1. Sc₃CoC₄/In₂AsP(001) interface: ML-r2SCAN with HSE06 band edges (remark: this method failed a lab check) electron barrier -0.23 eV
2. lanthanum yttrium chromium oxide (LaYCrO₆) [P2/c]: ML-HSE06 predicted band gap 2.98 eV
3. LaCOB [Cm], F-for-O substitution: ML-r2SCAN with HSE06 band edges (remark: further charges may be stable) transition level above valence band (0/-1) 5.53 eV
4. CePd₂Ga₃ intermetallic [P6/mmm]: ML-r2SCAN shear modulus 56 GPa